{"compound": "monoclinic Cu₂CdGeSe₂S₂", "space_group": "#5", "method": "ML-r2SCAN+rVV10", "remark": "without LO-TO splitting", "ω_max(Γ) [cm-1]": 358}
{"compound": "monoclinic Na(H₃AsO₄)(HSO₄)", "space_group": "#4", "method": "ML-r2SCAN+rVV10", "conduction-band effective mass [m0]": 0.69}